Properties predicted by machine learning

formula; theory; Φ_Bn [eV]
TiO2-ended cubic perovskite-type BaTiO3(001) covered by Zr(0001); ML-r²SCAN+rVV10 with HSE06 band edges; -0.06
rhombohedral trifluoride-type AlF3(10−10) covered by TiN(001); ML-r²SCAN+rVV10 with HSE06 band edges; 1.82
lithium metasilicate-type Li2SiO3(100) covered by Ag(111); ML-r²SCAN+rVV10 with HSE06 band edges; 3.74
TiO2-ended cubic perovskite-type SrTiO3(001) covered by Ru(0001); ML-r²SCAN+rVV10 with HSE06 band edges; 0.39
ZrO2(111) (baddeleyite type) covered by CuZn(110); ML-r²SCAN+rVV10 with HSE06 band edges; 1.32
calcite-type MgCO3(10−14) covered by Ni(111); ML-r²SCAN+rVV10 with HSE06 band edges; 2.74
scheelite-type LiYF4(112) covered by Na(110); ML-r²SCAN+rVV10 with HSE06 band edges; 2.21
orthorhombic perovskite-type LaInO3(001) covered by Ca(001); ML-r²SCAN+rVV10 with HSE06 band edges; 0.66
Ti-ended tetragonal perovskite-type PbTiO3(100) covered by NiAl(110); ML-r²SCAN+rVV10 with HSE06 band edges; 0.55
Zr-ended orthorhombic perovskite-type SrZrO3(101) covered by Sb(0001); ML-r²SCAN+rVV10 with HSE06 band edges; 2.84
CuZn(110) on WO3(−101) (monoclinic tungsten trioxide structure); ML-r²SCAN+rVV10 with HSE06 band edges; 0.02
lithium niobate-type LiNbO3(11−20) covered by Au(001); ML-r²SCAN+rVV10 with HSE06 band edges; 1.15
Sr(001) on PbO(001) (litharge structure); ML-r²SCAN+rVV10 with HSE06 band edges; -0.02
rhombohedral perovskite-type LaAlO3(11−20) covered by Ru(0001); ML-r²SCAN+rVV10 with HSE06 band edges; 1.77
Au(111) on KBr(110) (rock salt structure); ML-r²SCAN+rVV10 with HSE06 band edges; 3.06
rhombohedral perovskite-type LaAlO3(10−10) covered by Sb(0001); ML-r²SCAN+rVV10 with HSE06 band edges; 2.23
SiC(10−10) (4H type) covered by Ni(111); ML-r²SCAN+rVV10 with HSE06 band edges; 1.76
Zr(0001) on Si2N2O(110) (sinoite structure); ML-r²SCAN+rVV10 with HSE06 band edges; 3.36
wolframite-type MgWO4(−111) covered by Ir(111); ML-r²SCAN+rVV10 with HSE06 band edges; 1.30
Ir(111) on YAlO3(001) (orthorhombic perovskite structure); ML-r²SCAN+rVV10 with HSE06 band edges; 3.99
wurtzite-type GaN(10−10) covered by Pd(001); ML-r²SCAN+rVV10 with HSE06 band edges; 1.79
Al2O3(01−12) (corundum type) covered by Mg(0001); ML-r²SCAN+rVV10 with HSE06 band edges; 3.18
zircon-type YVO4(110) covered by CuAu(101); ML-r²SCAN+rVV10 with HSE06 band edges; 0.45
Pb-ended tetragonal perovskite-type PbTiO3(100) covered by Pt3Sn(111); ML-r²SCAN+rVV10 with HSE06 band edges; 1.79